Estimated by a model fitted to DFT

estimated hybrid DFT (HSE06) predicts that O-vacancy-assisted migration of O-site Ga in hafnium silicate (HfSiO4) in I4_1/amd, #141 (zircon-type, charge state -1) has a migration barrier of 3.57 eV.

ML-predicted DFT (r2SCAN) gives O-vacancy-assisted migration of O-site I in lanthana (La2O3) in P-3m1, #164 (hexagonal, charge state +3) a migration barrier of 2.12 eV.

ML-DFT (r2SCAN) gives Si hopping between interstitial positions in hafnia (HfO2) in Pca2_1, #29 (polar orthorhombic, charge state -2) a migration barrier of 1.05 eV.

ML-predicted DFT (r2SCAN) gives Ta-vacancy-assisted migration of Ta-site Na in tantalum nitride (TaN) in P-6m2, #187 (WC-type) a migration barrier of 3.47 eV.

ML-predicted DFT (r2SCAN) predicts that Cd migration by the vacancy mechanism in GaN in P63mc (wurtzite, on Ga's site, paired with a vacancy of Ga, charge -4) has a migration barrier of 2.2 eV.

surrogate DFT (r2SCAN) predicts that Zr hopping between interstitial positions in boron arsenide (BAs) in F-43m, #216 (zinc-blende, charge state +1) has a migration barrier of 2.99 eV.

ML-estimated DFT (r2SCAN) gives Y migration by the interstitial mechanism in BN in P63/mmc (hexagonal, charge +3) a migration barrier of 0.7 eV.

ML-hybrid DFT (HSE06) gives As-vacancy-assisted migration of As-site C in aluminum arsenide (AlAs) (charge state -2) a migration barrier of 2.56 eV.

surrogate DFT (r2SCAN) gives Ti hopping between interstitial positions in zinc telluride (ZnTe) (charge state 0) a migration barrier of 1.17 eV.

surrogate DFT (r2SCAN) predicts that F hopping between interstitial positions in STO (SrTiO3) in I4/mcm, #140 (tetragonal, charge state +1) has a migration barrier of 1.86 eV.

ML-predicted hybrid DFT (HSE06) predicts that Ti hopping between interstitial positions in cadmium telluride (CdTe) (charge state +1) has a migration barrier of 1.11 eV.

ML-predicted DFT (r2SCAN) gives Nb migration by the interstitial mechanism in GeO2 in P3121 (α-quartz, charge +2) a migration barrier of 1.07 eV.

ML-hybrid DFT (HSE06) gives Be-vacancy-assisted migration of Be-site Nb in beryllium oxide (BeO) in P6_3mc, #186 (wurtzite, charge state +1) a migration barrier of 2.67 eV.

ML-estimated DFT (r2SCAN) gives Si hopping between interstitial positions in gallium(III) oxide (Ga2O3) in C2/m, #12 (β-phase, charge state +2) a migration barrier of 1.07 eV.

estimated DFT (r2SCAN) gives Pd hopping between interstitial positions in indium phosphide (InP) (charge state +2) a migration barrier of 0.82 eV.

surrogate DFT (r2SCAN) gives Pd migration by the interstitial mechanism in Sc2O3 in Ia-3 (bixbyite, charge 0) a migration barrier of 0.99 eV.